| Compound | Theory | Remark | Interfacial cleavage energy [J/m²] |
|---|---|---|---|
| Pt₃Sn(111) on top of Ti-ended Ti₃AlC₂(0001) | ML-r²SCAN+rVV10 | this method failed a lab check | 5.1 |
| Re(0001) on top of Na₂O(110) | ML-r²SCAN+rVV10 | this method failed a lab check | 1.3 |
| La(111) on top of NbB(010) | ML-r²SCAN+rVV10 | this method failed a lab check | 3.0 |
| K(110) on top of TaC(110) | ML-r²SCAN+rVV10 | this method failed a lab check | 1.5 |
| In(101) on Pt2Si(101) (ThH2 structure) | ML-r²SCAN+rVV10 | this method failed a lab check | 2.1 |
| Tl(0001) on top of S-ended Ti₂SC(0001) | ML-r²SCAN+rVV10 | this method failed a lab check | 1.1 |
| Cr(110) on PtSi(111) (MnP structure) | ML-r²SCAN+rVV10 | this method failed a lab check | 3.7 |
| Cr(110) on TaC(110) (rock salt structure) | ML-r²SCAN+rVV10 | this method failed a lab check | 4.7 |
| Ag(111) on SrO-ended SrTiO3(001) (cubic perovskite structure) | ML-r²SCAN+rVV10 | this method failed a lab check | 0.7 |
| Pb(001) on CaSnO3(001) (orthorhombic perovskite structure) | ML-r²SCAN+rVV10 | this method failed a lab check | 0.7 |
| Y(0001) on top of LiYF₄(112) | ML-r²SCAN+rVV10 | this method failed a lab check | 0.9 |
| Ag(001) on top of InTaO₄(010) | ML-r²SCAN+rVV10 | this method failed a lab check | 1.0 |
| Ru(0001) on top of Ti-ended Ti₂SnC(0001) | ML-r²SCAN+rVV10 | this method failed a lab check | 5.7 |
| Cu3Au(111) on Ti-ended Ti2SnC(0001) (211 MAX structure) | ML-r²SCAN+rVV10 | this method failed a lab check | 4.1 |
| Cd(0001) on top of ZrSiO₄(100) | ML-r²SCAN+rVV10 | this method failed a lab check | 0.5 |
| TiAl(101) on MgB2(10−11) (aluminium diboride structure) | ML-r²SCAN+rVV10 | this method failed a lab check | 3.0 |
| Zn(0001) on top of NaCl(001) | ML-r²SCAN+rVV10 | this method failed a lab check | 0.3 |
| Sr(001) on SrMoO4(112) (scheelite structure) | ML-r²SCAN+rVV10 | this method failed a lab check | 1.2 |
| CuAu(101) on top of S-ended Ti₂SC(0001) | ML-r²SCAN+rVV10 | this method failed a lab check | 1.6 |
| Cu(111) on top of InTaO₄(010) | ML-r²SCAN+rVV10 | this method failed a lab check | 1.3 |
| Li(110) on B-ended YB2(0001) (aluminium diboride structure) | ML-r²SCAN+rVV10 | this method failed a lab check | 4.0 |
| Mo(110) on OsB2(110) (ruthenium diboride structure) | ML-r²SCAN+rVV10 | this method failed a lab check | 5.0 |
| W(110) on W2B(101) (CuAl2 structure) | ML-r²SCAN+rVV10 | this method failed a lab check | 5.7 |
| Pd(001) on top of HfC(001) | ML-r²SCAN+rVV10 | this method failed a lab check | 3.4 |